Machine-learning estimates, not calculations

crystal & method & remark & ideal work of separation [J/m2] \\
\hline
PdSi(011) [Pnma] on top of Ti2InN(0001) [P63/mmc] & ML-estimated r2SCAN+rVV10 & - & 3.89 \\
Pm-3m SrTl(100) on Pm-3m ScAl3(100) & ML-estimated r2SCAN+rVV10 & - & 2.05 \\
I41/amd ScPO4(110) on I4/mcm CsN3(112) & ML-estimated r2SCAN+rVV10 & - & 0.7 \\
Nb3Si(110) [P42/n] on top of ScB12(110) [Fm-3m] & ML-estimated r2SCAN+rVV10 & - & 5.57 \\
Ru(10-11) [P63/mmc] on top of GdScO3(110) [Pnma] & ML-estimated r2SCAN+rVV10 & this method failed a lab check: work of separation & 1.84 \\
CdSe(110) [F-43m] on top of ThSe2(101) [Pnma] & ML-estimated r2SCAN+rVV10 & - & 0.59 \\
Ir3Si(110) [I4/mcm] on top of BaMg2As2(0001) [P-3m1] & ML-estimated r2SCAN+rVV10 & this method failed a lab check: work of separation & 2.84 \\
Pt(110) [Fm-3m] on top of Pt3Ge2(101) [Pnma] & ML-estimated r2SCAN+rVV10 & - & 3.48 \\